Machine-learning estimates, not calculations

{"formula": "polar orthorhombic hafnium oxide", "sg": "Pca21", "case": "potassium–zirconium complex (KHf–ZrHf)", "xc": "estimated HSE06", "remark": "shallow levels aren't counted", "ε(-/3-) − Ev [eV]": 1.72}
{"formula": "4H-silicon carbide", "case": "chlorine–indium complex (ClC–InC)", "xc": "ML-HSE06", "Eb (> 0 is attractive) for Cl_{C} (q = +2) + In_{C} (q = -1) ⇌ (Cl_{C}–In_{C}) (q = +1) [eV]": 1.1}